A fitted model's guesses (not calculations).

Within ML-r2SCAN+rVV10 with HSE06 band edges, a film of mercuric iodide (001) on potassium peroxide (111) is found to have a valence-band edge of HgI2 above that of KO of -1.06 eV.